Estimated by a model fitted to DFT

| Crystal | Theory | Remark | Work of separation W_sep [J/m2] |
|---|---|---|---|
| Sr(111)/olivine-type BeAl₂O₄(101) | surrogate r2SCAN+rVV10 | this method failed a lab check: a work of adhesion's change between two substrates | 1.4 |
| tetragonal NbPd₃(112)/rhombohedral Bi₄Se₃(0001) junction | surrogate r2SCAN+rVV10 | - | 1.4 |
| F-43m BN(110) on Cmcm DyCl3(001) | surrogate r2SCAN+rVV10 | - | 0.3 |
| tetragonal ZnF₂(110)/cubic CeO₂(110) junction | surrogate r2SCAN+rVV10 | - | 0.8 |
| Al(001)/litharge-type SnO(001) | surrogate r2SCAN+rVV10 | this method failed a lab check: a work of adhesion's change between two substrates | 0.5 |
| CrB-type TaB(010)/tetragonal RuIn₃(001) junction | surrogate r2SCAN+rVV10 | this method failed a lab check: work of separation | 3.6 |
| orthorhombic PtGe₂(010)/tetragonal Ti₂N(111) junction | surrogate r2SCAN+rVV10 | - | 3.3 |
| Pm-3m YMg(111) on Cmcm BaPd(010) | surrogate r2SCAN+rVV10 | - | 1.5 |
| monoclinic ScNbO₄(010)/chalcopyrite CuBS₂(101) junction | surrogate r2SCAN+rVV10 | - | 0.9 |
| tetragonal Mo₂N(001)/hexagonal ZrNi₃(10-10) junction | surrogate r2SCAN+rVV10 | - | 3.8 |
| orthorhombic NbB(001)/face-centered cubic Th(111) junction | surrogate r2SCAN+rVV10 | - | 3.4 |
| P-6m2 WC(11-20) on Pnma Ni3B(010) | surrogate r2SCAN+rVV10 | - | 4.9 |
| Pnnm CuSe2(010) on P-3m1 MgCl2(0001) | surrogate r2SCAN+rVV10 | this method failed a lab check: work of separation | 0.2 |
| I4/m Nb5Te4(100) on F-43m NiMnSb(110) | surrogate r2SCAN+rVV10 | - | 1 |
| L12 NbRh₃(110)/tetragonal AlGaAs₂(100) [zincblende (110)] junction | surrogate r2SCAN+rVV10 | this method failed a lab check: work of separation | 3.5 |
| Cmcm TiSi2(010) on Fm-3m Al(111) | surrogate r2SCAN+rVV10 | - | 2.9 |
| monoclinic CuAl(001)/tetragonal Sr₂ZnN₂(001) junction | surrogate r2SCAN+rVV10 | this method failed a lab check: work of separation | 1.6 |
| monoclinic MoTe₂(001)/cubic Mg₂Sn(110) junction | surrogate r2SCAN+rVV10 | this method failed a lab check: work of separation | 0.4 |
| I4/mmm Pa(110) on C2/m NbSb2(10-1) | surrogate r2SCAN+rVV10 | - | 2.5 |
| cubic LuNiSb(110)/cubic Cs₂TeCl₆(110) junction | surrogate r2SCAN+rVV10 | - | 1.5 |
| ζ-Fe2N-type V₂C(110)/cubic SrZrO₃(110) junction | surrogate r2SCAN+rVV10 | this method failed a lab check: work of separation | 2.4 |
| cubic ZrB₁₂(111)/tetragonal CoSn₂(110) junction | surrogate r2SCAN+rVV10 | - | 2.9 |
| full-Heusler Co₂FeAl(100)/cubic AlP(110) junction | surrogate r2SCAN+rVV10 | this method failed a lab check: work of separation | 3 |
| cubic GaSb(111)B/rhombohedral MgTiO₃(0001) junction | surrogate r2SCAN+rVV10 | - | 1 |
| hexagonal Pt₂B(10-10)/body-centered cubic V(110) junction | surrogate r2SCAN+rVV10 | - | 5.5 |
| tetragonal Sn(110)/cubic C(100) junction | surrogate r2SCAN+rVV10 | this method failed a lab check: work of separation | 3.1 |
| B2 TbZn(111)/cubic PrH₂(111) junction | surrogate r2SCAN+rVV10 | - | 1.9 |
| Pm-3m FeRh(110) on R-3 CaSnO3(01-12) | surrogate r2SCAN+rVV10 | this method failed a lab check: work of separation | 2.1 |
| orthorhombic WP₂(010)/β-Mn-type Mo₃Al₂C(100) junction | surrogate r2SCAN+rVV10 | - | 2.7 |
| face-centered cubic Th(100)/A15 W(100) junction | surrogate r2SCAN+rVV10 | - | 4.3 |
| Mg(0001)/ZrO₂(100) (polar orthorhombic hafnia type) | surrogate r2SCAN+rVV10 | this method failed a lab check: a work of adhesion's change between two substrates | 1 |
| tetragonal YB₄(110)/NaCl-type ThP(100) junction | surrogate r2SCAN+rVV10 | - | 2.2 |